Approximate values: calculated results with some random noise added.

Q: What is the approximate HSE segregation energy from bulk Si$_{0.5}$Ge$_{0.5}$ for As in place of Ge or Si at the interface of Si0.5Ge0.5 on Si(001) (1.69×10¹⁴ per cm²) (remark: the alloy is an ordered stand-in)? A: -0.13 eV.
Applied to the CuZn(110)–1L GaSe interface, approximate r2SCAN+rVV10 gives the unrelaxed W$_{sep}$ as 0.21 J m-2.
Approximate r²SCAN puts the segregation energy from bulk Al$_{0.25}$Ga$_{0.75}$N for Se in place of N at the interface of Al0.25Ga0.75N on GaN(0001) (2.85×10¹⁴ per cm²) at -0.23 eV.
The approximate HSE result for the E$_{bind}$ for neutral defects (isolated defects minus complex) of the vacancy–N complex ($\mathrm{Vac_{O}}$–$\mathrm{N_{O}}$) in HfSiO$_4$ (I4$_1$/amd) is about 0.93 eV.
In the approximate r2SCAN+rVV10 with HSE06 band edges description of a PtSTe/SnS van der Waals heterostructure, the CBO (top layer − the bottom layer) is -0.51 eV.
With exchange and correlation described by approximate r²SCAN, the E$_{bind}$ for $\mathrm{As_{Si}}^{1+}$ + $\mathrm{P_{Si}}^{1+}$ → ($\mathrm{As_{Si}}$–$\mathrm{P_{Si}}$)$^{2+}$ (isolated defects minus complex) for the P–As complex ($\mathrm{P_{Si}}$–$\mathrm{As_{Si}}$) in 4H-SiC is -0.55 eV.
The approximate r2SCAN+rVV10 with HSE06 band edges prediction for the VBO (film − the substrate) of Pbca ZnAs(010) on P63/m Si3N4(10-10) is about 2.23 eV.
According to approximate r²SCAN, the segregation energy from bulk In$_{0.5}$Ga$_{0.5}$As for phosphorus occupying the arsenic site at the boundary between the In$_{0.5}$Al$_{0.5}$As layer and the underlying In$_{0.5}$Ga$_{0.5}$As(001) (0.72×10¹⁴ per cm²) equals about -0.03 eV.
For a system consisting of a Σ5(310) grain boundary in Mo with B in hole 1 and C in hole 2, in a 2-fold cell, the approximate r²SCAN per-defect segregation energy is -2.68 eV.
For Be on Ga's site next to C on O's site in beta-Ga2O3 (C2/m), the approximate r²SCAN E(2-/1-) - E$_{VBM}$ is 2.81 eV.
We consider the F–Be complex ($\mathrm{F_{O}}$–$\mathrm{Be_{Ga}}$) in monoclinic Ga$_2$O$_3$, for which the approximate r²SCAN minimum energy found with respect to the nearest pair for charge 0 and defect–defect distance 4.49 Å is about 0.7 eV.
The approximate r²SCAN number for the segregation energy at the most favourable site of a solid solution of molybdenum in palladium at a temperature of 500 K is about -0.6 eV.
Applied to $\mathrm{Ag_{i}}$ diffusion in rutile TiO$_2$ (q=+2, unpaired electrons: 1) (remark: The test that the top is a first-order saddle didn't settle), approximate r²SCAN gives the three-dimensional diffusion barrier (upper limit) as about 0.44 eV.
If approximate r2SCAN with HSE06 band edges is used for CuSe$_2$ on a GaN(000-1) substrate (remark: this method failed its lab check), the resulting Schottky barrier to the valence band is 0.8 eV.
Density functional theory with approximate r2SCAN+rVV10 with HSE06 band edges puts the VBO (bottom layer − the top layer) for GaSe on HfSSe (remark: this method failed a lab check: barrier for holes) at about -0.07 eV.
According to approximate HSE, the energy to move the dopant from the silicon interior to the Si$_{0.5}$Ge$_{0.5}$ interior for interfacial Br_i in Si$_{0.5}$Ge$_{0.5}$/Si(110) (1.19×10¹⁴ per cm²) (remark: another sort of site lies lower; the alloy is an ordered stand-in) equals -0.1 eV.
If approximate HSE is used for a vacancy of Mg next to a vacancy of O in MgO (Fm-3m), the resulting E(1-/0) - E$_{VBM}$ is 3.73 eV.
Turning to Mo on In's site next to Si on In's site in bixbyite In2O3 (Ia-3), the approximate HSE E(3+/4+) - E$_{VBM}$ amounts to 1.6 eV.
